Compound	Symmetry	Method	Remark	Highest-frequency Γ mode without LO–TO splitting [cm-1]
LiMgScWN4	Pc	ML-r²SCAN	without LO-TO splitting	891
GaSr3N3	No. 176	ML-r²SCAN	without LO-TO splitting	584
Ra9Ca3Ac4Fe8O30	P1	ML-r2SCAN+U	without LO-TO splitting	703
Gd3SbS3	C2/m	ML-r²SCAN	without LO-TO splitting	297